All results below come from a machine-learned surrogate that estimates what the named method would give; none is a calculation or measurement. Some random noise has been added.

Note on Os (0001) deposited over 8.4 atoms/nm² of Cl on rutile-type GeO2 (110) (remark: this method failed a lab check: a work of adhesion's change between two substrates): relaxed separation work (lower of the values for leaving the impurity on the film or on the substrate) with ML-predicted r²SCAN+rVV10 is 0.3 J m⁻².
With the ML-predicted r²SCAN+rVV10 functional, the work of separation for a film of Pt3Sn (111) on Pd-terminated PdCoO2 (0001) with H at 1/4 monolayer coverage at the interface (remark: this method has passed no lab check, and failed one on pairs that react) works out to about 3.82 J m⁻².
The interfacial work of separation that ML-predicted DFT (r2SCAN) assigns to Cu (111) deposited over Al impurities at 4.9e14 cm⁻² on MoO2 (-101) (remark: not checked against measurements) is about 1.28 J m⁻².
Applied to an interface holding S at 13.9 atoms per nm² between Ag (111) and α-cristobalite-type SiO2 (001) (remark: not checked against measurements), ML-predicted DFT (r2SCAN) gives the work of separation (relaxed separated slabs minus the joined interface, per unit area, with the impurity on its preferred side) as about 0.3 J m⁻².
The ML-predicted r²SCAN+rVV10 number for the relaxed work of adhesion of the Ir (001)/TiN (001) boundary decorated with Mn at 7.5 atoms per nm² (remark: this method has passed no lab check, and failed one on pairs that react) is 4.2 J m⁻².
According to ML-predicted DFT (r2SCAN), the relaxed film-substrate work of separation for a film of TiN (001) on La-terminated La2SiO5 (010) with an amount of H equivalent to 2/3 ML at the interface (remark: not checked against measurements) equals 0.6 J m⁻².
What does ML-predicted r²SCAN+rVV10 give for the relaxed work of separation of Bi (0001) bonded to LaB6 (111) with 3.4e14 atoms/cm² of N in between (remark: this method has passed no lab check, and failed one on pairs that react)? about 0.4 J m⁻².
ML-predicted DFT (r2SCAN) | the AgMg (110)-on-GaN (10-10) interface carrying an amount of Cl equivalent to 0.17 ML (remark: not checked against measurements) | work of separation | about 1.0 J m⁻²
When a layer of Sc (0001) on a substrate of W2C (111) with 1.2e15 B atoms per square centimetre sandwiched between them (remark: not checked against measurements) is treated with ML-predicted DFT (r2SCAN), the work of separation after relaxation is about 3.3 J m⁻².
Here the relaxed interfacial work of separation for a film of Au (111) on OsO2 (110) with 0.33 ML of Ti at the interface (remark: this method has passed no lab check, and failed one on pairs that react) is given by ML-predicted r²SCAN+rVV10 as 2.0 J m⁻².
Within the ML-predicted DFT (r2SCAN) approximation, the work of separation (relaxed separated slabs minus the joined interface, per unit area, with the impurity on its preferred side) for the Zr (0001)/Hf-terminated HfB2 (0001) interface after the addition of 1.7 Mg atoms per square nanometre (remark: not checked against measurements) takes the value about 3.23 J m⁻².
